Estimates for ideal, clean interfaces

With surrogate r2SCAN+rVV10, we obtain for the YSi(001) (Cmcm)/NbIr(101) (P4/mmm) interface an interfacial work of separation of 2.83 J m⁻².
Calculations on P42/mnm TaO2(100) on P63/mmc V2AlC(0001) with surrogate r2SCAN+rVV10 yield an interfacial work of separation of 3.65 J m⁻².
Calculations on Fm-3m TbAs(100) on I-42d AgAlSe2(110) with surrogate r2SCAN+rVV10 (remark: this method failed a lab check: work of separation) yield an interfacial work of separation of 0.72 J m⁻².
Calculations on P-6m2 MoP(10-10) on R-3m RbHoSe2(0001) with surrogate r2SCAN+rVV10 (remark: this method failed a lab check: work of separation) yield an interfacial work of separation of 0.37 J m⁻².
With surrogate r2SCAN+rVV10, we obtain for Pm-3m ScRh3(110) on R-3 La4Ti3O12(01-12) (remark: this method failed a lab check: work of separation) an interfacial work of separation of 1.56 J m⁻².
Calculations on P42/mnm MoO2(101) on Cmc21 WP2(010) with surrogate r2SCAN+rVV10 yield an interfacial work of separation of 1.75 J m⁻².
Calculations on the Cu(100) (Fm3̄m)/PdTe(101̄0) (P6₃/mmc) interface with surrogate r2SCAN+rVV10 yield an interfacial work of separation of 1.84 J m⁻².
With surrogate r2SCAN+rVV10, we obtain for Pmmn Cu3Al(001) on I41/amd Mg2NF(001) (remark: this method failed a lab check: work of separation) an interfacial work of separation of 1.31 J m⁻².
With surrogate r2SCAN+rVV10, we obtain for the TiRu(100) (Pm3̄m)/TiB₂(0001) (P6/mmm) interface an interfacial work of separation of 6 J m⁻².
Calculations on the CaHCl(001) (P4/nmm)/CuInS₂(101) (I4̄2d) interface with surrogate r2SCAN+rVV10 yield an interfacial work of separation of 0.2 J m⁻².
With surrogate r2SCAN+rVV10, we obtain for the ZrB₁₂(111) (Fm3̄m)/AgI(111)B (F4̄3m) interface (remark: this method failed a lab check: work of separation) an interfacial work of separation of 0.9 J m⁻².
Calculations on P6/mmm TaB2(10-12) on Fm-3m TaC(100) with surrogate r2SCAN+rVV10 yield an interfacial work of separation of 3.51 J m⁻².
Calculations on the ThTe(111) (Pm3̄m)/Co₂FeAl(111) (Fm3̄m) interface with surrogate r2SCAN+rVV10 yield an interfacial work of separation of 3.81 J m⁻².
With surrogate r2SCAN+rVV10, we obtain for the ThTe(110) (Pm3̄m)/NiAl(110) (Pm3̄m) interface an interfacial work of separation of 2.1 J m⁻².
Calculations on the ScB₁₂(100) (Fm3̄m)/NbGa₃(001) (I4/mmm) interface with surrogate r2SCAN+rVV10 yield an interfacial work of separation of 3.45 J m⁻².
With surrogate r2SCAN+rVV10, we obtain for the Ta₃B₂(111) (P4/mbm)/Cr₃C(010) (Pnma) interface an interfacial work of separation of 6.86 J m⁻².
With surrogate r2SCAN+rVV10, we obtain for the YSi₂(112̄0) (P6/mmm)/VB₂(101̄1) (P6/mmm) interface an interfacial work of separation of 2.15 J m⁻².
Calculations on the CuAl₂(211) (I4/mcm)/CdZnTe₂(100) (P4̄m2) [zincblende (110)] interface with surrogate r2SCAN+rVV10 (remark: this method failed a lab check: work of separation) yield an interfacial work of separation of 0.81 J m⁻².
With surrogate r2SCAN+rVV10, we obtain for the HfRu(110) (Pm3̄m)/Ta₂GaC(0001) (P6₃/mmc) interface an interfacial work of separation of 4.79 J m⁻².
With surrogate r2SCAN+rVV10, we obtain for the PrHg(110) (Pm3̄m)/FeAs₂(010) (Pnnm) interface (remark: this method failed a lab check: work of separation) an interfacial work of separation of 2 J m⁻².
Calculations on the Pb(100) (Fm3̄m)/Cu₃Au(100) (Pm3̄m) interface with surrogate r2SCAN+rVV10 yield an interfacial work of separation of 1.96 J m⁻².
With surrogate r2SCAN+rVV10, we obtain for the PrB₆(111) (Pm3̄m)/SrPd₅(112̄1) (P6/mmm) interface an interfacial work of separation of 2.51 J m⁻².
Calculations on Fm-3m VH2(111) on I4/mcm Ta2Si(211) with surrogate r2SCAN+rVV10 yield an interfacial work of separation of 3.19 J m⁻².
With surrogate r2SCAN+rVV10, we obtain for the ZnTe(111)A (F4̄3m)/Ge₂Sb₂Te₅(0001) (P3̄m1) interface an interfacial work of separation of 0.33 J m⁻².